Read every value below as a machine-learned estimate of what the stated method would give, not as a calculation or measurement. Some random noise has been added.

Here the segregation energy (minimum dopant energy over interface sites minus its energy within the semiconductor) for Cu at an interstitial site at the interface of a-HfTiO4 on silicon (001) (remark: an idealized interface; a learned potential made the glass) is given by ML-predicted DFT (r2SCAN) as -0.2 eV.
According to ML-predicted DFT (r2SCAN), the segregation energy (final minus initial energy as the dopant leaves the semiconductor interior for the best interface site) for Zr at an interstitial site where platinum meets silicon (001) (remark: an idealized interface) equals about -3.82 eV.
The table lists the ML-predicted DFT (r2SCAN) bulk-to-interface segregation energy for substitutional Al at the interface between pentatungsten trisilicide and silicon (111) (remark: an idealized interface) as -1.1 eV.
Within ML-predicted DFT (r2SCAN), the dopant segregation energy (best interface site relative to the semiconductor interior, negative if the interface is preferred) for Se at a site normally held by Si in the interfacial region of osmium (hcp)/silicon (001) (remark: an idealized interface) comes to about -2.1 eV.
ML-predicted DFT (r2SCAN) dopant segregation energy (positive if the dopant prefers the semiconductor interior to every interface site) for a substitutional Sn atom at the interface of Yb3Si5 on germanium (001) (remark: an idealized interface): 0.1 eV.
ML-predicted DFT (r2SCAN) | an interface between a-Dy0.9Si0.1O1.55 and SiGe (001) containing interstitial S (remark: an idealized interface; a learned potential made the glass) | dopant segregation energy (positive if the dopant prefers the semiconductor interior to every interface site) | about -2.2 eV
Turning to an extra vanadium atom between lattice sites at the interface of germanium (111) with an overlayer of scandium (remark: an idealized interface), the ML-predicted DFT (r2SCAN) energy of segregation (dopant at the optimal interface site minus dopant in the semiconductor) amounts to about -2.2 eV.
